Neural-network predictions for materials that may not exist (not first-principles results)

WSc2S4 in P63/mmc by ML-r2SCAN+rVV10 -> estimated bandgap energy 0.26 eV
VRh$_{3}$/GaN (000-1) by ML-DFT (r2SCAN) -> interface energy per unit area 1.55 J m⁻²
NpYTl$_{2}$Se$_{4}$ in No. 10 by ML-hybrid DFT (HSE06) -> estimated bandgap energy 1.58 eV
strontium titanate in No. 148, neutral Sr monovacancy (V$_\text{Sr}$), under strontium-rich conditions by ML-r2SCAN+U -> E$_{f}$ 8.93 eV
Ba7Th3SiO15 in Cc, K on Ba's site by ML-hybrid DFT (HSE06) (remark: further charges may be stable) -> (0/−) thermodynamic transition level above the valence band edge 0.64 eV
Cu3SiS4 in I-42m by ML-DFT (r2SCAN) (remark: without LO-TO splitting) -> highest optical phonon frequency at Γ 492 cm^-1
NiMg$_{3}$O$_{4}$ in No. 123, (112) facet by ML-r2SCAN+U -> surface energy per unit area 1.64 J m⁻²
HfBi$_{12}$O$_{20}$ in No. 197, Al dopant on a Hf site (Al$_\text{Hf}$) by an ML model of the study of a defect (r2SCAN, against HSE06's band edges) (remark: further charges may be stable) -> mid-gap defect formation energy in the most favourable chemical-potential limit 0.10 eV